Estimates for ideal, clean interfaces

| Compound | Theory | Remark | Ideal work of separation [J m⁻²] |
|---|---|---|---|
| Pnma SrZnO2(001) on Cmc21 Ag5SbS4(010) | ML-predicted r2SCAN+rVV10 | - | 1 |
| Fm-3m LaBi(100) on Pa-3 MgTe2(100) | ML-predicted r2SCAN+rVV10 | this method failed a lab check: work of separation | 0.6 |
| CuAl (10-1) on Ni3S2 (10-11) | ML-predicted r2SCAN+rVV10 | - | 1.9 |
| Ni2Si (101) on Pb (111) | ML-predicted r2SCAN+rVV10 | - | 2.1 |
| Fm-3m LaS(100) on Fm-3m TaN(100) | ML-predicted r2SCAN+rVV10 | - | 1.1 |
| Pm-3m CsBr(110) on Cmcm InVO4(010) | ML-predicted r2SCAN+rVV10 | - | 0.5 |
| TbAs (100) on YCu5 (10-10) | ML-predicted r2SCAN+rVV10 | - | 2 |
| SnTe (111) on ZrMo2O8 (20-1) | ML-predicted r2SCAN+rVV10 | - | 0.4 |
| HfSi (001) on trigonal La2O3 (0001) | ML-predicted r2SCAN+rVV10 | this method failed a lab check: work of separation | 1.7 |
| Cr (110)/V2C (111) | ML-predicted r2SCAN+rVV10 | this method has passed no lab check, and failed one on pairs that react | 3.6 |
| TiW (111) [bcc (111)] on NiAl (110) | ML-predicted r2SCAN+rVV10 | - | 3.8 |
| CuAu(101) on CeO2(111) (fluorite structure) | ML-predicted r2SCAN+rVV10 | this method failed a lab check: a work of adhesion's change between two substrates | 1 |
| CdZnTe2 (112) [zincblende (110)] on KSmS2 (10-14) | ML-predicted r2SCAN+rVV10 | - | 0.4 |
| YNi2 (100) on δ-NbN (100) | ML-predicted r2SCAN+rVV10 | - | 2.5 |
| TiIr3 (110) on IrO2 (101) | ML-predicted r2SCAN+rVV10 | - | 4 |
| P6/mmm ScB2(10-11) on Fm-3m Co2FeAl(110) | ML-predicted r2SCAN+rVV10 | - | 3.8 |